Surrogate-model predictions for possibly hypothetical materials (not simulated directly).

Within ML-r2SCAN+rVV10 with HSE06 band edges, IrSb₃(110) (Im-3) on a LaYO₃(100) (Pnma) substrate is found to have a conduction band step from the substrate to the film of -2.5 eV. ZnIn₅S₈ (zinc indium sulfide) (Pc) was studied in ML-r2SCAN+rVV10 (remark: probably metallic, and in good metals electrons carry most of the heat), where its κ_L,min equals 0.51 W/(m K). K₃Na₄Ag₂As₃ (potassium sodium silver arsenide) (P6₃/mmc) was studied in ML-DFT-r2SCAN, where its universal anisotropy equals 0.4. Ag₂ZnSiTe₄ (Pc) was studied in ML-HSE06+D3, where its average volume per atom equals 28 Å³ per atom. the Co-Au-Ga compound Co₄AuGa₅ (P4/mmm) was studied in ML-DFT-r2SCAN, where its cohesive energy (E_coh) equals 3.8 eV atom⁻¹. the Sc-Rh-Al compound ScRh₂Al₅ (Immm) was studied in ML-DFT-r2SCAN, where its interband contribution to ε_2 at 1.5 eV equals 24. BeAl2GeN4 (I-42m) was studied in ML-DFT-r2SCAN, where its vibrational free energy F_vib at T = 298 K equals 88 meV atom⁻¹. BeF₂ (beryllium fluoride) (Ia-3d) was studied in ML-DFT-r2SCAN, where its shear-wave speed c_s equals 3.2 km/s. AcRh3Cu2 (P6/mmm) was studied in ML-DFT-r2SCAN, where its reflectance at 450 nm equals 58 %. Within ML-DFT-r2SCAN, the Ta-Al-Fe-Rh compound Ta₃Al₄Fe₃Rh₆ (F-43m) is found to have a tensile modulus of 230 GPa. amorphous Ni92Mg8 oxide was studied in ML-r2SCAN with HSE06's shift (remark: a learned potential made the glass; this method failed a lab check), where its n (λ = 633 nm) equals 2.02. CH₆BeBr₃Sb (Cc) was studied in ML-r2SCAN+rVV10 shifted to the HSE06 gap, where its 589 nm refractive index equals 2.0. Within ML-r2SCAN shifted to the HSE06 gap, BiVO₂(SeO₃)₂ (P2₁/c) is found to have an optical absorption coefficient for vertical transitions at a wavelength of 589 nm of 0 per μm. Within ML-DFT-r2SCAN, Y₁₂In₉Si₃NiIr (P4/mmm) is found to have a stiffness matrix element C66 of 45 GPa. Within ML-DFT-HSE06, SrPdPtSb₂ (strontium palladium platinum antimonide) (I4/mmm) is found to have an estimated band gap including spin-orbit coupling of 0.0 eV. La₁₀Sb₃Te₃ (P-62m) was studied in ML-r2SCAN+rVV10, where its stiffness matrix element C33 equals 99 GPa.